Estimated by a model fitted to DFT

Calculations on KAuO2(001) covered by Ag2O3(010) with ML-r2SCAN+rVV10 yield a work of separation (WoS) of 0.8 J m-2.
Calculations on BaCl2(001) covered by Be(10-11) with ML-r2SCAN+rVV10 (remark: this method failed a lab check: work of separation) yield a work of separation (WoS) of 0.4 J m-2.
With ML-r2SCAN+rVV10, we obtain for WO3(001) covered by Nb3Ge(100) (remark: this method failed a lab check: work of separation) a work of separation (WoS) of 2.9 J m-2.
Calculations on Pm-3m TiRu(110) on F-43m AlP(100) with ML-r2SCAN+rVV10 (remark: this method failed a lab check: work of separation) yield a work of separation (WoS) of 2.9 J m-2.
Calculations on Pnma TlF3(010) on I-42d CuBSe2(101) with ML-r2SCAN+rVV10 yield a work of separation (WoS) of 1.1 J m-2.
With ML-r2SCAN+rVV10, we obtain for Pm-3m TmTl(110) on R-3m Bi2GeTe4(0001) (remark: this method failed a lab check: work of separation) a work of separation (WoS) of 1.2 J m-2.
Calculations on Sr2Ru3O10(10-1) covered by Zr3Ge(100) with ML-r2SCAN+rVV10 yield a work of separation (WoS) of 6.2 J m-2.
With ML-r2SCAN+rVV10, we obtain for MgTe(11-20) covered by Li(100) (remark: this method failed a lab check: work of separation) a work of separation (WoS) of 0.8 J m-2.
With ML-r2SCAN+rVV10, we obtain for Cmce CoGe2(201) on P-4m2 Ga2AsP(100) [zincblende (110)] (remark: this method failed a lab check: work of separation) a work of separation (WoS) of 1.3 J m-2.
Calculations on LaOCl(001) covered by MoP(10-10) with ML-r2SCAN+rVV10 (remark: this method failed a lab check: work of separation) yield a work of separation (WoS) of 0.3 J m-2.
Calculations on P63/mcm Zr5Al3C(0001) on I4/mcm Ni2B(110) with ML-r2SCAN+rVV10 yield a work of separation (WoS) of 4.1 J m-2.
Calculations on Fe(110) on LaGaO3(010) (orthorhombic perovskite structure) with ML-r2SCAN+rVV10 (remark: this method failed a lab check: a work of adhesion's change between two substrates) yield an interfacial cleavage energy of 2.3 J m-2.